Q: What does ML-DFT-r2SCAN give for KAu(SeO4)2 in C2/m, No. 12?
A: The average electron effective mass is 2.4 m0.

Task: estimate the ML-DFT-r2SCAN result for Zr2ScFe12Ge6 in Imm2.
Answer: estimated bandgap energy 0.0 eV

Q: What does ML-r2SCAN+rVV10 give for a film of tetragonal tantalum tetratelluride (110) on tetragonal copper gallium diselenide (110) (remark: this method failed a lab check)?
A: The work of interfacial separation is 0.3 J/m2.

Q: What does ML-r2SCAN+rVV10 give for Pm-3n Nb3Sn(110) on Ia-3 In2O3(100) (remark: this method failed a lab check)?
A: The work of interfacial separation is 4.1 J/m2.

Task: estimate the ML-DFT-r2SCAN result for KLaMgTeO6 in I-4 (remark: without LO-TO splitting).
Answer: highest Γ-point phonon frequency 722 1/cm

Task: estimate the ML-r2SCAN+rVV10 with HSE06 band edges result for the arsenic vacancy in Bi3AsTe3 in P2_1/m, No. 11 (remark: further charges may be stable).
Answer: (0/+) thermodynamic transition level above the valence band edge 0.3 eV

Task: estimate the ML-r2SCAN+rVV10 result for Ba2Ga3InSb4 in P-4m2.
Answer: plasma energy 4.8 eV

Task: estimate the ML-DFT-r2SCAN result for the Li–Th antisite pair in Li2Th(PO4)2 in C2/c, No. 15 (charge: 0).
Answer: defect formation energy E_form of a closely spaced antisite pair 2.3 eV

Task: estimate the ML-DFT-r2SCAN result for SrRhIrAs2 in I-4m2, No. 119.
Answer: modulus of rigidity (G) 33 GPa

Q: What does ML-r2SCAN+rVV10 give for Ta8C3N4 in P4332?
A: The estimated bandgap energy is 0.0 eV.

Task: estimate the ML-r2SCAN+rVV10 result for platinum(111) bonded to Ta-ended tungsten carbide-type tantalum nitride (0001) (remark: this method failed a lab check).
Answer: work of separation (WoS) 6.3 J/m2

Task: estimate the ML-DFT-r2SCAN result for the (101) facet of O2NiCr in P4/mmm, No. 123.
Answer: surface energy per unit area 1.4 J/m2